A fitted model's guesses for possibly hypothetical materials

When an amorphous SiO₂/HfO₂ gate stack with 75% Gd–25% Ga oxide dipole layer is calculated with ML-r²SCAN (remark: a learned potential made the glass; this method failed a lab check; the HfO2 is largely crystalline), the gate threshold voltage shift is -0.35 V.
We ran ML-r²SCAN on TaIrO4 (space group Cmmm) and found that its formation energy is -2.0 eV per atom.
We ran ML-r²SCAN on a (110)-oriented YSc₂AlN surface (space group P4/mmm, No. 123) and found that its E_surf is 1.6 J m-2.
When WN (space group P1̄, No. 2) is calculated with ML-r²SCAN, the average linear thermal expansivity at T = 300 K is 5 10⁻⁶/K.
When a (110)-oriented Bi₂O₂S surface (space group C2/c, No. 15) (from the bulk band edges) is calculated with ML-r2SCAN+rVV10, the ionization energy is 5.0 eV.
When Rb₂Se₄S (space group P1̄, No. 2) is calculated with ML-r2SCAN+rVV10, the electron band mass is 0.6 m0.
When NaLaZr2O6 (space group P-1) is calculated with ML-r²SCAN, the K0 is 109 GPa.
We ran ML-HSE06 + SOC on the Si₀.₀₆₂₅Ge₀.₉₃₇₅–Cd₀.₃₁₂₅Mg₀.₆₈₇₅S₀.₄₃₇₅Se₀.₅₆₂₅ heterointerface, strained to Si₀.₈₃₅Ge₀.₁₆₅ (001) (remark: this method failed a lab check) and found that its CBO (Cd₀.₃₁₂₅Mg₀.₆₈₇₅S₀.₄₃₇₅Se₀.₅₆₂₅ − Si₀.₀₆₂₅Ge₀.₉₃₇₅) is -0.1 eV.